Formula  Space group  System  Theory  Remark  Result
zinc-blende BeTe  -  bromine substitutional on tellurium (Br_Te)  ML-r2SCAN with HSE06 band edges  further charges may be stable  charge-state transition level (+1/0) referenced to the VBM 2.52 eV
Mg3Hg2Se5  C2  -  ML-DFT (r2SCAN)  without LO-TO splitting  maximum zone-center phonon frequency (no LO-TO splitting) 300 cm-1
AgBi12Ca4Pd5Zn  P4mm, No. 99  -  ML-DFT (r2SCAN)  -  plasma frequency ωp 3.93 eV
melt-quenched amorphous gallium-silicon-tellurium (20 at.% Ga, 16 at.% Si and 64 at.% Te)  -  -  ML-r2SCAN+rVV10  a learned potential made the glass  Young's modulus E 22.4 GPa
AlBCu2Te4  I-4, No. 82  manganese substitutional on aluminum (Mn_Al)  ML-r2SCAN+rVV10 with HSE06 band edges  further charges may be stable  charge-state transition level (0/-1) referenced to the VBM 0.28 eV
AgNp2Rb3Se6  P4_2/mcm, No. 132  -  ML-DFT (r2SCAN)  -  ΔEf -1.46 eV per atom
amorphous Ta55Si34Y11 oxynitride with 40% N  -  -  an ML model of a learned potential  -  mass density 6.08 g/cm³
BaH10C10As2O2I  C2  -  ML-r2SCAN+rVV10  -  CBM effective mass 3.4 m₀
B6Cd4O12S  I-43m, No. 217  -  ML-DFT (r2SCAN)  -  ε(0) 8.5
Mg4Se6Si3  P321, No. 150  -  ML-r2SCAN and r2SCAN+rVV10  -  ε∞ 7.04
RhGe on top of diamond(111)  -  -  ML-DFT (r2SCAN)  -  interface energy 3.72 J m-2
amorphous Al0.8Ge0.2O1.16N0.29/4H-SiC interface  -  -  ML-r2SCAN with hybrid band edges  a learned potential made the glass; this method failed a lab check  conduction band offset ΔEc (positive if lower in 4H-SiC) 0.38 eV
melt-quenched amorphous Zr20.5Hf13.7O60.5N5.3  -  -  ML-DFT (r2SCAN)  a learned potential made the glass  zero-frequency dielectric constant 23.1
Cu2Ir4Sb3Ta3  P1, No. 1  -  ML-r2SCAN+rVV10  -  ΔEf -0.40 eV per atom
Al2O13Si2Ti3  P312, No. 149  -  ML-DFT (r2SCAN)  -  ε∞ 4.05
β-In0.5Al1.5O3/β-Ga0.75Al1.25O3 interface, pseudomorphic on β-Al0.75In0.5Ga0.75O3(−201)  -  -  an ML model of a dielectric-dependent hybrid + spin-orbit coupling  this method failed a lab check  conduction band offset ΔEc (positive if lower in β-Al1.5In0.5O3) -0.09 eV
BaGa  P213  (100) surface  ML-DFT (r2SCAN)  -  vacuum work function 2.31 eV
MoCuTeO6 in bilayer form  -  -  ML-r2SCAN+rVV10  this method failed a lab check  W_sep 0.518 J m-2
Ca5Pt3  P6_3/mcm, No. 193  -  ML-DFT (r2SCAN)  -  predicted band gap 0.00 eV
(001) Ca2O8Rh3 surface  P-1, No. 2  from the bulk band edges  ML-hybrid DFT (HSE06)  -  ionization potential 4.98 eV
amorphous Sr51Al42Si7 oxide  -  -  ML-DFT (r2SCAN)  a learned potential made the glass  formation energy E_f -3.17 eV per atom
Cd0.5625Zn0.4375Se/Cd0.25Mg0.75S0.625Se0.375 interface, pseudomorphic on InP0.9375Sb0.0625(110)  -  -  ML-HSE06 + spin-orbit coupling  this method failed a lab check  conduction band offset ΔEc (positive if lower in Zn0.4375Cd0.5625Se) 0.60 eV
Ba3GaN3  P2_13, No. 198  -  ML-r2SCAN+rVV10  -  hole mass 3.4 m₀
AlMg2Ti5Zn11  Pm, No. 6  -  ML-DFT (r2SCAN)  -  G 54 GPa